Estimated by a model fitted to DFT

formula; symmetry; system; theory; result
CaF2; Fm-3m; nitrogen interstitial beside substitutional carbon on the fluorine sublattice; estimated HSE06; pair binding energy (C_F(0) + N_i(-1) → C_F–N_i(-1)) 1.79 eV
bixbyite In2O3; -; Ca on the In sublattice as a nearest neighbour of a single Cr interstitial; ML-predicted HSE06; neutral binding energy 2.76 eV
BN; F-43m; interstitial K atom with an interstitial H atom as its nearest neighbour; ML-predicted HSE06; binding energy of the neutral pair 3.35 eV
m-HfO2; -; nearest-neighbour pair of P substituting for O and W occupying one Hf site; estimated HSE06; complex binding energy with E_F at mid-gap 1.72 eV
silicon; -; Cl atom at an interstitial site paired with a Fe atom at an interstitial site; ML-HSE06; fixed-charge binding energy (q = 0) 0.7 eV
litharge-type SnO; -; nearest-neighbour configuration of Re on the Sn sublattice and Sn occupying one O site; ML-estimated HSE06; binding energy for Re_Sn(+1) + Sn_O(0) → Re_Sn–Sn_O(+1) 1.08 eV
fluorite CeO2; -; Cl_i-N_i pair; estimated HSE06; complex binding energy, Cl_i(+1) + N_i(+5) → Cl_i–N_i(+6) -0.1 eV
wurtzite AlN; -; N monovacancy next to one Sb atom in place of a host Al atom; ML-HSE06; charge-conserving binding energy for Sb_Al(-1) + v_N(-2) → Sb_Al–v_N(-3) 3.76 eV
4H-SiC; -; substitutional Hf on the C sublattice paired with interstitial N; surrogate HSE06; association energy for Hf_C(0) + N_i(0) → Hf_C–N_i(0) 0.92 eV
α-quartz SiO2; P3221; Al_Si-N_O complex; surrogate HSE06; energy lowering upon pairing, Al_Si(0) + N_O(0) → Al_Si–N_O(0) 1.55 eV
β-Si3N4; -; Ca_Si-Lu_Si pair; ML-estimated HSE06; binding energy (positive if they attract) (Ca_Si(+1) + Lu_Si(0) → Ca_Si–Lu_Si(+1)) 0.96 eV
tetragonal SrTiO3; -; C_Sr-Mn_i pair; ML-HSE06; binding energy (positive if they attract) (Fermi level at mid-gap) 1.18 eV
cubic diamond (C); -; In-on-C substitution with interstitial H as its nearest neighbour; surrogate HSE06; complex binding energy for total charge +1 1.98 eV
cuprite Cu2O; -; 1NN complex of P substituting for Cu with the Y-on-Cu substitution; estimated HSE06; binding energy of the pair in charge state +2 0.6 eV
zircon-type HfSiO4; -; Na on the Si site next to a Cl_i interstitial; estimated HSE06; binding energy (positive if they attract) (Na_Si(-3) + Cl_i(-1) → Na_Si–Cl_i(-4)) -0.18 eV
monoclinic ZrO2; -; S substituting for O and a single Ba atom replacing Zr on neighbouring sites; ML-predicted HSE06; association energy for Ba_Zr(-2) + S_O(+2) → Ba_Zr–S_O(0) 1.77 eV
germanium; -; Bi on Ge's site next to N on Ge's site; surrogate HSE06; binding energy with the Fermi level at the conduction band's bottom 1.32 eV
rutile TiO2; -; one Mg atom in place of a host Ti atom next to a single Fe interstitial; ML-predicted HSE06; association energy for Mg_Ti(-2) + Fe_i(+1) → Mg_Ti–Fe_i(-1) 0.34 eV
β-Ga2O3; -; Li_Ga-Na_Ga complex; ML-predicted HSE06; neutral-state association energy 2.17 eV
zircon, ZrSiO4; -; Li_Si-Ta_Zr pair; ML-HSE06; binding energy in the neutral charge state 4.47 eV
InGaZnO4; P2/m; N occupying one O site with Ag on the Zn sublattice as its nearest neighbour, an ordered alloy; estimated HSE06; E_B (neutral) 0.4 eV
MgO; Fm-3m; single S atom replacing O and Na substituting for Mg side by side; ML-predicted HSE06; energy lowering upon pairing, Na_Mg(-1) + S_O(+2) → Na_Mg–S_O(+1) 1.33 eV
HfZrO4; Pc; Ca_Hf-Ca_Hf complex, an ordered alloy; ML-HSE06; energy released by the reaction Ca_Hf(0) + Ca_Hf(0) + h⁺ → Ca_Hf–Ca_Hf(+1) 0.84 eV
rutile SnO2; -; nearest-neighbor pair of a P atom occupying a Sn site and a Nb_Sn substitution; surrogate HSE06; energy lowering upon pairing, Nb_Sn(+1) + P_Sn(+1) → Nb_Sn–P_Sn(+2) -0.04 eV
zinc-blende SiGe; F-43m; Cu in place of one Si atom next to F in place of one Si atom, an ordered alloy; ML-HSE06; charge-neutral pair binding energy 1.95 eV
theta-Al2O3; -; Mn at an Al site paired with a Mn_Al substitution; surrogate HSE06; Fermi-level-dependent binding energy at the conduction band's bottom -0.4 eV
zinc monoxide; -; defect pair of a Zn self-interstitial and an interstitial vanadium atom; surrogate HSE06; E_b (neutral defects, energy cost of separating the pair) 0.19 eV
zinc-blende GaAs; -; As_Ga-Sn_Ga complex; estimated HSE06; complex binding energy with E_F at the conduction band's bottom 0.11 eV
cubic BAs; -; one Sn atom in place of a host B atom and Ga at a site normally held by B on neighbouring sites; ML-predicted HSE06; charge-neutral pair binding energy -0.13 eV
zinc-blende InP; -; nearest-neighbour pair of one As atom in place of a host P atom and substitutional Ba on the In site; ML-estimated HSE06; defect-pair binding energy for As_P(0) + Ba_In(-1) → As_P–Ba_In(-1) -0.04 eV
zinc-blende CdTe; F-43m; nearest-neighbour pair of Br at a site normally held by Te and substitutional Sr on the Cd site; estimated HSE06; energy gain upon Br_Te(+1) + Sr_Cd(0) → Br_Te–Sr_Cd(+1) 0.34 eV
rhombohedral LaAlO3; R-3c; O occupying one Al site as a nearest neighbour of Be occupying one La site; ML-HSE06; stabilization energy of the pair in Be_La(0) + O_Al(+2) → Be_La–O_Al(+2) 1.05 eV